Learned estimates of DFT results (not calculations):

[ML-DFT (r2SCAN)] a-ZrO2 covered by crystalline Rh3Nb (remark: a learned potential made the glass): work of separation with slabs frozen at the interface geometry = 2.95 J m-2
[ML-DFT (r2SCAN)] a-ZrO2 covered by Lu3Zn (remark: a learned potential made the glass): work of separation with slabs frozen at the interface geometry = 4.69 J m-2
[ML-DFT (r2SCAN)] a-HfO2 covered by Pd3Pt (remark: a learned potential made the glass): work of separation with slabs frozen at the interface geometry = 1.38 J m-2
[ML-DFT (r2SCAN)] a-SiO2 covered by Ba3Cd (remark: a learned potential made the glass): work of separation with slabs frozen at the interface geometry = 2.77 J m-2
[ML-DFT (r2SCAN)] a-Al2O3 covered by largely disordered Y3Rh (remark: a learned potential made the glass): work of separation with slabs frozen at the interface geometry = 4.11 J m-2
[ML-DFT (r2SCAN)] a-HfSiO4 covered by crystalline Sr3Pb (remark: a learned potential made the glass): work of separation with slabs frozen at the interface geometry = 2.62 J m-2
[ML-DFT (r2SCAN)] a-ZrO2 covered by Re3Y, interfacial oxygen 4.5 nm⁻² (remark: a learned potential made the glass): work of separation with slabs frozen at the interface geometry = 3.76 J m-2
[ML-DFT (r2SCAN)] crystalline Hf3MoN4 on amorphous ZrO2 with 2 O/nm² between them (remark: a learned potential made the glass): work of separation with slabs frozen at the interface geometry = 4.79 J m-2
[ML-DFT (r2SCAN)] a-Al2O3 covered by crystalline Ga3Mo, interfacial oxygen 2 nm⁻² (remark: a learned potential made the glass): work of separation with slabs frozen at the interface geometry = 1.38 J m-2
[ML-DFT (r2SCAN)] a-SiO2 covered by Ni3Mo (remark: a learned potential made the glass): work of separation with slabs frozen at the interface geometry = 0.72 J m-2
[ML-DFT (r2SCAN)] Ba3Ta on amorphous Al2O3 (remark: a learned potential made the glass): work of separation with slabs frozen at the interface geometry = 2.45 J m-2
[ML-DFT (r2SCAN)] a-HfO2 covered by Ga3La (remark: a learned potential made the glass): work of separation with slabs frozen at the interface geometry = 1.97 J m-2
[ML-DFT (r2SCAN)] a-ZrO2 covered by crystalline Mo3Zr, interfacial oxygen 4.5 nm⁻² (remark: a learned potential made the glass): work of separation with slabs frozen at the interface geometry = 3.48 J m-2
[ML-DFT (r2SCAN)] a-ZrO2 covered by crystalline Sn3La, interfacial oxygen 2 nm⁻² (remark: a learned potential made the glass): work of separation with slabs frozen at the interface geometry = 2.54 J m-2
[ML-DFT (r2SCAN)] Zr3Au on amorphous HfO2 (remark: a learned potential made the glass): work of separation with slabs frozen at the interface geometry = 3.33 J m-2
[ML-DFT (r2SCAN)] a-HfSiO4 covered by Lu3Pt (remark: a learned potential made the glass): work of separation with slabs frozen at the interface geometry = 2.94 J m-2